# Surrogate-model predictions

La6ZnS5 [C2/m, #12] | ML-r2SCAN+rVV10 | reflectance (λ = 450 nm): 21 %
K3Nb3O6(AlO3)2 [P31m, #157] | ML-r2SCAN | lattice vibrational free energy at 50 K: 67 meV/atom
AuV2Sb [R3m, #160] | ML-r2SCAN+rVV10 | visible light transmittance of a 10 nm film: 20 %
RhAu2Te6 [P-3m1, #164], Vac_Au[0] | ML-r2SCAN | total magnetic moment change ΔM upon vacancy formation: 0.00 Bohr magnetons
Mg5Co4Ga [P4/mmm] | ML-r2SCAN | elastic stiffness constant C66: 66 GPa
Tb4Hf3O12 [P-1, #2] | ML-r2SCAN | Debye-averaged speed of sound: 3.4 km/s
Nb2VO6 [P4_2/mnm, #136], (100)-oriented surface | ML-r2SCAN | isotropic part of the surface stress tensor (positive for tension): -0.1 N/m
CsBi3Se5 [Pnma, #62] | ML-r2SCAN+rVV10 | cohesive energy (E_coh): 3.1 eV/atom
Y4ScIn21N26 [P3m1, #156] | ML-r2SCAN | dE_g/dP: 23 meV/GPa
Li5TbW4O16 [I4_1/a, #88] | ML-r2SCAN (remark: 4f levels left out) | predicted min. direct gap (incl. SOC): 4.9 eV
Ni2PbO4 [Fd-3m] | ML-r2SCAN+U | lattice vibrational free energy at 1000 K: -238 meV/atom
La4PdAu [P4/mcc, #124] | ML-r2SCAN | solar absorptance of an opaque sample: 32 %